formula & symmetry & functional & result \\
\hline
NaY(ClO3)4 & Cc & ML-r2SCAN+rVV10 shifted to the HSE06 gap & optical birefringence (λ → ∞) 0.067 \\
SrCoNpO5 & #15 & ML-r2SCAN+U shifted to the HSE06 gap & ideal PCE at 0.5 μm absorber thickness (direct transitions only) 4.7 % \\
Ag2Pt8Si & Immm & ML-r²SCAN & interband ε2 at 5 eV 5.49 \\
WCr2O8 & #5 & ML-PBEsol+U & intensity of the strongest IR band 3820 km/mol \\
iron arsenide & #62 & ML-r²SCAN & ω_max 325 cm⁻¹ \\
Nb4GaC2N & #187 & ML-r²SCAN & interband ε2 at 3 eV 18.0 \\
NbAl2Si3Ni3Au & #160 & ML-r²SCAN & longitudinal elastic wave velocity (vl) 5.97 km/s \\
Nd3MnGaSe7 & P63 & ML-r2SCAN and HSE06 & single-crystal elastic constant C33 62 GPa \\
Cs6BaCl8 & Fm-3m & ML-r²SCAN & width of the widest forbidden frequency range between phonon bands 16 cm⁻¹ \\
LaZr3BN3 & Pm-3m & ML-r²SCAN & rms band velocity at the Fermi level 6.41 ×10⁵ m/s \\
ordered Mg4Zn0.5Hg3.5S7O & #115 & ML-r²SCAN & Frohlich constant for electrons 0.94 \\
TlNa2PuO5 & #71 & ML-r2SCAN shifted to the HSE06 gap & optical birefringence (λ → ∞) 0.109 \\
NH5VSe2O7 & #11 & ML-r2SCAN+U & largest magnetic moment from the spin density integrated over an atomic sphere 0.71 μ_B \\
KPtF3 & #2 & ML-r2SCAN + SOC & coefficient α of the linear-in-k spin splitting in the conduction band 0.0000 eV Å \\
hollandite KIr4O8 & #87 & ML-r²SCAN & absorption cross section per unit volume of a small sphere in water from 400 to 700 nm 7.45 μm²/μm³ \\
Co3BeMg4 & #71 & ML-r²SCAN & Young's modulus E 113 GPa \\